Estimated by a model fitted to DFT

monoclinic HfO2, 1NN complex of the Al-on-Hf substitution with substitutional K on the Hf site; ML-HSE06; energy released by the reaction Al_Hf(-1) + K_Hf(-1) → Al_Hf–K_Hf(-2): 1.69 eV
TiO2 (space group P42/mnm), +3 state of interstitial Ta, rutile; ML-HSE06; migration barrier: 1.82 eV
ZrO2 (space group P42/nmc), Ni migration by the interstitial mechanism, tetragonal, charge +2; ML-r2SCAN; migration energy: 2.15 eV
θ-Al2O3, nearest-neighbour pair of Zn occupying one Al site and Ca occupying one Al site; estimated HSE06; pair binding energy for a Fermi level at the conduction band's bottom: -0.49 eV
bixbyite Y2O3, single F atom replacing O and substitutional Ti on the Y site side by side; ML-HSE06 (remark: shallow levels aren't counted); +2/+1 ionization level above the VBM: 3.49 eV
β-Ga2O3, titanium on the gallium site beside niobium in place of one gallium atom; ML-HSE06; pair binding energy for a Fermi level at the host's own trapped hole's level: -0.58 eV
germanium, Ga on Ge's site next to Te on Ge's site; ML-estimated HSE06; charge-conserving binding energy for Ga_Ge(-1) + Te_Ge(+2) → Ga_Ge–Te_Ge(+1): 0.83 eV
MgO (space group Fm-3m), nearest-neighbor pair of interstitial N and Sc substituting for Mg; ML-HSE06 (remark: shallow levels aren't counted); transition level for +1/0 relative to the VBM: 2.37 eV
BAs (space group F-43m), interstitially diffusing Pt in the 0 charge state, zinc-blende; ML-predicted HSE06; migration barrier: 1.21 eV
SiC (space group P63mc), Ru migration by the vacancy mechanism, 4H, on C's site, paired with a vacancy of C, charge 0; estimated r2SCAN; migration enthalpy: 4 eV
Si, substitutional vanadium atom complexed with Mn at an interstitial site; ML-HSE06 (remark: shallow levels aren't counted); (1+/2+) defect level above the top of the valence band: 0.04 eV
wurtzite GaN (space group P63mc), Sn_Ga-N_i complex; ML-predicted HSE06; E_B (neutral): 1.28 eV
2H-MoS2, carbon on the sulfur site paired with a fluorine atom at an interstitial site; ML-estimated HSE06; pair binding energy (C_S(0) + F_i(-1) → C_S–F_i(-1)): 0.65 eV
alpha-quartz SiO2 (space group P3221), Sn on Si's site next to Sr on Si's site; ML-predicted HSE06 (remark: shallow levels aren't counted); energy of the +1/0 transition above the valence band top: 1.1 eV
cuprite Cu2O, molybdenum at a copper site next to a silicon atom occupying an oxygen site; ML-predicted HSE06 (remark: shallow levels aren't counted); +1/0 thermodynamic level (from VBM): 1.63 eV
C, Al_i^-1, diamond-cubic; ML-estimated r2SCAN; migration barrier: 3.18 eV